Estimated by a model fitted to DFT

ML-estimated r²SCAN+rVV10 predicts that the Zr(0001)/Re-terminated ReB2(0001) interface (remark: this method has passed no lab check, and failed one on pairs that react) has a work of separation W_sep of 4.84 J/m².
ML-estimated r²SCAN+rVV10 gives Im-3m W(110) on Fm-3m ScB12(110) a work of separation W_sep of 4.76 J/m².
ML-estimated r²SCAN+rVV10 predicts that SrNbO3(101) covered by Fe3Al(100) has a work of separation W_sep of 3.92 J/m².
ML-estimated r²SCAN+rVV10 gives Xe(100) covered by ScAl3(100) (remark: this method failed a lab check: work of separation) a work of separation W_sep of 0.17 J/m².
ML-estimated r²SCAN+rVV10 gives Ta2Se3(10-1) covered by IrO2(110) a work of separation W_sep of 1 J/m².
ML-estimated r²SCAN+rVV10 gives SiO2(110) (I-42d) covered by LaH2(111) (remark: this method failed a lab check: work of separation) a work of separation W_sep of 2.13 J/m².
ML-estimated r²SCAN+rVV10 predicts that MoB2(10-14) covered by MoP(10-11) has a work of separation W_sep of 3.25 J/m².
ML-estimated r²SCAN+rVV10 gives Li(100) covered by Co2B(110) a work of separation W_sep of 2.93 J/m².
ML-estimated r²SCAN+rVV10 gives CsPbF3(100) covered by Pb(100) (remark: this method failed a lab check: work of separation) a work of separation W_sep of 0.36 J/m².
ML-estimated r²SCAN+rVV10 predicts that the Rh(001)/ZnO(11−20) interface (remark: this method failed a lab check: a work of adhesion's change between two substrates) has a work of separation W_sep of 1.84 J/m².
ML-estimated r²SCAN+rVV10 predicts that Ag(111) on Pd2Si(0001) (Fe2P structure) (remark: this method has passed no lab check, and failed one on pairs that react) has a work of separation W_sep of 2.29 J/m².
ML-estimated r²SCAN+rVV10 predicts that Cc Cu2GeS3(010) on Fm-3m MnS(100) has a work of separation W_sep of 0.75 J/m².
ML-estimated r²SCAN+rVV10 predicts that Fddd TiGe2(111) on Pnnm CuSe2(001) has a work of separation W_sep of 1.21 J/m².
ML-estimated r²SCAN+rVV10 gives Ti2C(110) covered by Au(100) a work of separation W_sep of 4.76 J/m².
ML-estimated r²SCAN+rVV10 predicts that Pd(100) covered by hexagonal NbN(10-10) has a work of separation W_sep of 2.62 J/m².
ML-estimated r²SCAN+rVV10 gives SrAg5(10-10) covered by Cr3C2(100) a work of separation W_sep of 2.31 J/m².
ML-estimated r²SCAN+rVV10 predicts that CdP2(100) covered by TiP2S6(100) has a work of separation W_sep of 0.27 J/m².
ML-estimated r²SCAN+rVV10 gives Cmcm HfGe2(010) on P4/mmm NbIr(100) a work of separation W_sep of 4.5 J/m².
ML-estimated r²SCAN+rVV10 gives Fm-3m Ir(110) on P-4m2 AlInAs2(112) [zincblende (110)] (remark: this method failed a lab check: work of separation) a work of separation W_sep of 3.18 J/m².
ML-estimated r²SCAN+rVV10 predicts that the Ce(001)/VC(001) interface (remark: this method has passed no lab check, and failed one on pairs that react) has a work of separation W_sep of 2.75 J/m².
ML-estimated r²SCAN+rVV10 gives TaAs(101) covered by PdAs2(110) a work of separation W_sep of 2.68 J/m².
ML-estimated r²SCAN+rVV10 gives LiH(100) covered by Y3Ge5(001) (remark: this method failed a lab check: work of separation) a work of separation W_sep of 0.69 J/m².
ML-estimated r²SCAN+rVV10 gives NbP(103) covered by TiSi(210) a work of separation W_sep of 2.48 J/m².
ML-estimated r²SCAN+rVV10 predicts that NbGa3(112) covered by NbP(001) has a work of separation W_sep of 4.09 J/m².